Surrogate-model predictions

surrogate DFT-HSE06 gives the complex formed by a silver substitutional on zirconium and a scandium substitutional on zirconium in monoclinic O₂Zr (P2₁/c) (remark: shallow levels aren't counted) a (−2/−1) CTL below the CBM of 3.93 eV.
estimated DFT-HSE06 predicts that interstitial C next to interstitial K in monoclinic HfO2 (P21/c) (remark: shallow levels aren't counted) has a (−1/+1) CTL below the CBM of 2.37 eV.
estimated DFT-HSE06 predicts that the complex formed by an oxygen substitutional on carbon and an iron interstitial defect in 3C-CSi (F-43m) (remark: shallow levels aren't counted) has a (+1/+2) CTL above the VBM of 1.42 eV.
ML-predicted DFT-HSE06 gives the complex formed by a cobalt interstitial defect and a chromium interstitial defect in Si a binding energy of the complex (positive if bound) for p-type limit, E_F = E_v of -0.09 eV.